ML estimates for known or invented materials (not first-principles results)

With ML-r2SCAN with HSE06 band edges, we obtain for a Fe interstitial defect in iridium disulfide [Pnma] (growth conditions giving the lowest defect formation energy) (remark: further charges may be stable) a defect formation enthalpy with the Fermi energy at midgap of 2.4 eV.
With an ML model of the study of a defect (r2SCAN, against HSE06's band edges), we obtain for a Zn interstitial defect in Ca₄SnS₅ [C2/m] (remark: further charges may be stable) a defect formation energy at mid-gap under the most favorable growth conditions of 2.3 eV.
Calculations on substitutional Tm on the Ce site in K₂CeSc₂Se₆ [C2/m] with an ML model of the study of a defect (r2SCAN, against HSE06's band edges) (remark: further charges may be stable) yield a defect formation energy at mid-gap under the most favorable growth conditions of 0.3 eV.
With an ML model of the study of a defect (r2SCAN, against HSE06's band edges), we obtain for substitutional Zr on the Ce site in Ce₃Ga₅O₁₂ [Ia3̄d] (remark: further charges may be stable) a defect formation energy at mid-gap under the most favorable growth conditions of 1.0 eV.
With an ML model of the study of a defect (r2SCAN+rVV10, against HSE06's band edges), we obtain for a Zn interstitial defect in Bi₃O₂S₃ [I4/mmm] (remark: further charges may be stable) a defect formation energy at mid-gap under the most favorable growth conditions of 1.7 eV.
With an ML model of the study of a defect (r2SCAN+rVV10, against HSE06's band edges), we obtain for a H interstitial defect in NaNbSe₂ [P6₃/mmc] (remark: further charges may be stable) a defect formation energy at mid-gap under the most favorable growth conditions of 1.5 eV.
Calculations on a native Zr interstitial in BaZr₂O₅ [Pbam] (growth conditions giving the lowest defect formation energy) with ML-r2SCAN with HSE06 band edges (remark: further charges may be stable) yield a defect formation enthalpy with the Fermi energy at midgap of -1.9 eV.
With ML-r2SCAN with HSE06 band edges, we obtain for Tb on Nd's site in Cs3Nd(VO4)2 [P21] (in the growth that favours it most) (remark: further charges may be stable) a defect formation enthalpy with the Fermi energy at midgap of 0.0 eV.